In₂PtRhSc in P4/nmm, #129; ML-DFT-r2SCAN; formation energy: -0.72 eV atom⁻¹
Ca₂NClO₄F₂ in P3m1, #156; ML-r²SCAN+rVV10; shear modulus: 16.5 GPa
ScNb9Ni3B2Ir2 in P4mm; ML-PBEsol + SOC; electrical resistivity at 300 K: 78 μΩ·cm
CsMgPdF5 in Imma; ML-r²SCAN+U and HSE06; static k value: 6.46
Bi2SiSe5 in P-1, Bi migration by the vacancy mechanism, charge: 2, path: the easiest; ML-HSE06 on a learned potential's paths; barrier height for migration: 1.02 eV
Sc₂SrS₄ in P2₁/m, #11; ML-r²SCANh; high-frequency relative permittivity: 5.63
Ga (010) on top of TiSi-terminated Mn5Si3-type Ti₅Si₃ (0001); ML-r²SCAN+rVV10 (remark: this method failed a lab check); interfacial work of separation: 2.46 J/m^2
AlSi2C2P in Pmn21, (210) surface; ML-DFT-r2SCAN; H₂O adsorption energy (r2SCAN): -1.30 eV
SrPt3As in P4mm, (001) surface; ML-DFT-r2SCAN; meta-GGA (r2SCAN) adsorption energy for *F: -1.47 eV
K (110) on top of monazite-type LaPO₄ (010); ML-r²SCAN+rVV10 with HSE06 band edges; n-type Schottky barrier: 1.87 eV
IrCuGe4 in I4/mcm; ML-DFT-r2SCAN; K_0: 131 GPa
CoGa₅CdSc₆Hf in P2/m, #10; ML-DFT-r2SCAN; Drude plasma frequency: 2.66 eV